formula  space group  system  functional  remark  donor level (+/0) above Ev [eV]
CdCuAgSiSe4  I-4  At substitutional on Se (At_{Se})  ML-HSE  further charges may be stable  1.32
MgBeSn2As4  I-4  Ca on Mg's site  ML-r2SCAN+rVV10 with HSE06 band edges  further charges may be stable  0.01
PbAs2  Pc  Se substitutional on As (Se_{As})  ML-DD-RSH-CAM  further charges may be stable  0.55
Ba2AsP  Fm-3m  As-site vacancy (V_{As})  ML-HSE  further charges may be stable  0.81
Ge2N2O  Cmc2_1  N on the O site (N_{O})  ML-r²SCAN  further charges may be stable  0.36
LuNbO4  C2/c  W on Nb's site  ML-DD-RSH-CAM  further charges may be stable  4.26
MgP2  P4_32_12  O substitutional on P (O_{P})  ML-HSE  further charges may be stable  1.09
Ca5SeS4  C2/m  Cl substitutional on Se (Cl_{Se})  ML-DD-RSH-CAM  further charges may be stable  3.78
MgK2H4  I4/mmm  Al substitutional on Mg (Al_{Mg})  ML-HSE  further charges may be stable  4.01
RbDyS2  R-3m  P on S's site  ML-HSE  further charges may be stable; 4f levels left out  0.91
LaPS  Pnma  F substitutional on S (F_{S})  ML-DD-RSH-CAM  further charges may be stable  0.77
ZnHg3S4  P-43m  In substitutional on Zn (In_{Zn})  ML-HSE  further charges may be stable  1.01
BaSe  Fm-3m  F substitutional on Se (F_{Se})  ML-r2SCAN+rVV10 with HSE06 band edges  further charges may be stable  2.75
InAgO2  R-3m  I substitutional on O (I_{O})  ML-r2SCAN with HSE06 band edges  further charges may be stable  1.56
Ga2Nb2Sr3S6O24  R-3m  native O interstitial (O_{i})  ML-HSE  further charges may be stable  0.56
GeSiS3  P2_1/c  Sb substitutional on Ge (Sb_{Ge})  ML-r2SCAN+rVV10 with HSE06 band edges  further charges may be stable  1.77
Zr3TiO8  I-42m  Nb on Ti's site  ML-HSE  further charges may be stable  4.09
TaZn2N3  C2/m  Fe substitutional on Zn (Fe_{Zn})  ML-r2SCAN with HSE06 band edges  further charges may be stable  1.48
TiOSe  P2_13  Se-site vacancy (V_{Se})  ML-DD-RSH-CAM  further charges may be stable  1.76
Sn3Ba4O10  I4/mmm  Cl substitutional on O (Cl_{O})  ML-r2SCAN with HSE06 band edges  further charges may be stable  3.10
gamma-Li3BN2  -  N-site vacancy (V_{N})  ML-DD-RSH-CAM  further charges may be stable  4.52
Hf2HgMgAs4  I-4  La substitutional on Hg (La_{Hg})  ML-r2SCAN+rVV10 with HSE06 band edges  further charges may be stable  1.38
MgCu2O4  I4_1/a  W substitutional on O (W_{O})  ML-HSE  further charges may be stable  1.96
Ca9Ba6Si2As16  P-1  O substitutional on As (O_{As})  ML-HSE  further charges may be stable  0.72